Rough figures, taken from calculations and perturbed at random.

Next is a defect pair of an O vacancy and Nb incorporated on the Hf sublattice in monoclinic HfO2, where approximate r2SCAN puts the lowest energy found relative to the nearest pair (charge +3, 3.57 Å apart) at -0.02 eV.
The approximate r2SCAN result for the lowest energy found relative to the nearest pair (charge 0, 3.81 Å apart) of N on O's site next to Sb on Sn's site in rutile SnO2 (P42/mnm) is 0.44 eV.
Modelling a defect pair of Zn incorporated on the Ga sublattice and Zn incorporated on the Ga sublattice in β-Ga2O3 with approximate r2SCAN, one finds that the lowest energy found relative to the nearest pair (charge -2, 4.34 Å apart) is about -0.1 eV.
The approximate r2SCAN prediction for the lowest energy found relative to the nearest pair (charge -4, 4.37 Å apart) of a defect pair of Li incorporated on the Al sublattice and Li incorporated on the Al sublattice in wurtzite AlN (remark: Li_Al–Li_Al(-4) may not be converged; Li_Al–Li_Al can rearrange into a lower defect) is -0.97 eV.
With the approximate r2SCAN functional, the lowest energy found relative to the nearest pair (charge 0, 3.3 Å apart) for a defect pair of Zn incorporated on the Ga sublattice and F incorporated on the O sublattice in beta-Ga2O3 (C2/m, no. 12) works out to about 0.7 eV.
The predicted lowest energy found relative to the nearest pair (charge 0, 4.16 Å apart) for a defect pair of Zn incorporated on the Al sublattice and Cl incorporated on the O sublattice in α-Al2O3, using approximate r2SCAN, is 0.44 eV.
The predicted lowest energy found relative to the nearest pair (charge +1, 5.02 Å apart) for a defect pair of an O vacancy and Ga incorporated on the Zr sublattice in monoclinic ZrO2 (P2_1/c, no. 14), using approximate r2SCAN, is about 0.6 eV.
For a system consisting of a defect pair of an O vacancy and Ca incorporated on the Al sublattice in α-Al2O3 (R-3c, no. 167), the approximate r2SCAN lowest energy found relative to the nearest pair (charge +1, 3.43 Å apart) is about 1.67 eV.
Evaluating the lowest energy found relative to the nearest pair (charge -2, 3.98 Å apart) for N on S's site next to Nb on Mo's site in 2H-MoS2 (P63/mmc) with approximate r2SCAN gives -0.26 eV.
In the case of a defect pair of substitutional Ge and substitutional B in diamond cubic Si (Fd-3m, no. 227), the lowest energy found relative to the nearest pair (charge -1, 5.45 Å apart) from approximate r2SCAN is about -0.2 eV.
The short answer is that the approximate r2SCAN lowest energy found relative to the nearest pair (charge -2, 4.43 Å apart) for a defect pair of N incorporated on the O sublattice and Ga incorporated on the Hf sublattice in hafnium zirconium oxide (HfZrO4) (Pc, no. 7, compositionally ordered alloy) is 0.36 eV.
